Estimates for ideal, clean interfaces

1. P42/nmc ZrO2(100) on Pm-3m K3OI(100): estimated r²SCAN+rVV10 work of separation 1.55 J/m2
2. Pm-3m ScAl3(100) on Fm-3m KH(100): estimated r²SCAN+rVV10 (remark: this method failed a lab check: work of separation) work of separation 0.64 J/m2